ML-r²SCAN+rVV10 gives a-Al0.77Zr0.14Hf0.09O1.615 (remark: a learned potential made the glass) a density of 4.3 g/cc. ML-r²SCAN+U predicts that the Ni_Cu + Cu_Ni antisite pair in Cu4NiO5 [C2/c, monoclinic] (charge: 0) has a formation energy of a close antisite pair of 0.4 eV. ML-r2SCAN predicts that Ra3YAs3 [Pnma, orthorhombic] has a formation energy from the elements of -1.3 eV per atom. ML-r2SCAN gives the Ba_Sr + Sr_Ba antisite pair in ordered Ba0.25Sr0.75SO3 [I4mm, tetragonal] (charge: 0) a formation energy of a close antisite pair of 0.0 eV.